Ga4GeSb2Se (I-42m), (102) surface / ML-r2SCAN+rVV10 / IP: 4.89 eV
Lu2WO6 (P212121), (103) surface / ML-r2SCAN+D4 / IP: 6.55 eV